ML-r²SCAN with HSE06's shift predicts that amorphous 45.8Ta2O5·20.8Al2O3·33.3BaO (remark: a learned potential made the glass; this method failed a lab check) has a predicted Tauc gap energy E_T of 4.98 eV. ML-HSE06 predicts that Rh_i in monoclinic Ba2 O8 Sn3 (space group C2/m) (remark: further charges may be stable) has a (+/0) level relative to the valence band maximum of 3.04 eV. ML-r²SCAN+rVV10 predicts that amorphous 68.5HfO2·12.4La2O3·19.1TiO2 (remark: a learned potential made the glass) has a formation energy E_f of -3.70 eV per atom. ML-r2SCAN predicts that the (101) face of tetragonal Mn3 O2 Sb2 Sr2 (space group I4/mmm) has a workfunction of 2.98 eV. ML-r²SCAN+U gives the (100) face of monoclinic Fe4(C2O4)(PO4)2·2H2O (space group P2_1/c) an E_surf of 0.40 J/m2. ML-r²SCAN+rVV10 with HSE06 band edges gives Pmmn Cu3Sn(001) on P63mc AlN(11-20) (remark: this method failed a lab check) an E_c − E_F at the interface of 2.90 eV. ML-r2SCAN predicts that monoclinic O6 Ra2 Se1 Sr1 (space group P2/m) (300 K) has a κ_L (isotopically pure) of 1.56 W/m-K. ML-r2SCAN gives a-Si0.64Al0.33Y0.03O0.91N0.607 (remark: a learned potential made the glass) an energy of formation of -2.18 eV per atom. ML-r2SCAN predicts that monoclinic terbium niobate has a high-frequency dielectric constant ε_∞ (r2SCAN) of 4.52. ML-HSE06 predicts that orthorhombic Hf1 La2 O5 (space group Cmcm) has an ε_∞ of 3.52. ML-r2SCAN gives amorphous Cu63Ni20Ta10Al7 (remark: a learned potential made the glass) a volumetric mass density of 9.74 g cm⁻³. ML-r2SCAN predicts that hexagonal Bi5 La1 (space group P6/mmm) has a plasma frequency of 5.20 eV. ML-r2SCAN predicts that monoclinic ordered Ba0.75Ca0.25MgSe0.5S1.5 (space group C2/m) has a high-frequency dielectric constant ε_∞ (r2SCAN) of 4.65. ML-r²SCAN+rVV10 with HSE06 band edges predicts that the Cu (111)/α-In2Se3 monolayer (tetrahedral In down) contact (remark: this method failed a lab check) has an E_c − E_F at the interface of 0.28 eV. ML-r2SCAN predicts that the (0001) face of hexagonal Se6 V3 Y1 (space group P6_322) has an ionisation energy of 2.48 eV. ML-r2SCAN gives monoclinic C8H24N7Ta (space group C2/m) an ε_∞ of 2.77. ML-r2SCAN predicts that the (21-31) face of rhombohedral Ba6 Be1 F14 (space group R-3) has an E_surf of 0.42 J/m2. ML-r2SCAN predicts that a-Ni47Zr7B46 (remark: a learned potential made the glass) has a volumetric mass density of 7.16 g cm⁻³. ML-r2SCAN predicts that HfMnFe5Ni7Rh6 (space group Cmmm) has a shear modulus G of 94 GPa. ML-r²SCAN+rVV10, with HSE06's ε∞ predicts that triclinic Cs8 Ge2 Mg1 Nb2 S14 (space group P-1) has a static dielectric constant ε_0 of 7.2. ML-r²SCAN+rVV10 predicts that Fm-3m CdF2(111) on R3m InGaZnO4(11-20) (remark: this method failed a lab check) has a work of separation per unit area of 0.98 J/m2. ML-r2SCAN gives monoclinic Ag1 O8 P2 Sr2 (space group C2/m) (remark: without LO-TO splitting) a highest-frequency Γ mode without LO–TO splitting of 1119 1/cm. ML-r2SCAN gives triclinic O3 S1 Sc1 Ta1 (space group P1) a bulk modulus of 162 GPa. ML-HSE06 predicts that Si_Ga in monoclinic Ag1 Ga1 Te3 Zn1 (space group Cm) (remark: further charges may be stable) has a (+/0) level relative to the valence band maximum of 0.89 eV. ML-r²SCAN with HSE06 band edges predicts that interstitial H in BeCN2 (space group I-4m2) (remark: further charges may be stable) has a (0/-) level relative to the valence band maximum of 2.40 eV. ML-r²SCAN+rVV10 predicts that a neutral Zn vacancy in ZnS (space group F-43m) (Zn-rich) has a ΔE_f of 4.71 eV. an ML model of the study of a defect (r²SCAN, against HSE06's band edges) predicts that Sn_P in tetragonal cadmium diphosphide (CdP2) (space group P4_32_12) (remark: further charges may be stable) has a defect formation energy E_f (E_F at midgap, most favorable chemical potentials) of 1.15 eV. ML-r2SCAN gives tetragonal Cr1 O1 Pd2 (space group P4/mmm) a plasma frequency of 3.75 eV. ML-r2SCAN predicts that trigonal Ba2 Cu4 Lu2 Ni1 (space group P3m1) has a bulk modulus of 39.3 GPa. ML-r2SCAN predicts that triclinic Ac2 Cs2 La3 Na4 Se12 Y1 (space group P-1) has a bulk modulus of 31.7 GPa. ML-r²SCAN+rVV10 gives the (10-17) face of rhombohedral Ac1 Br2 F1 (space group R3m) an ionisation energy of 7.04 eV. ML-r2SCAN predicts that amorphous Si60Fe31Al9 oxynitride with 50% N (remark: a learned potential made the glass) has a static k value of 9.0.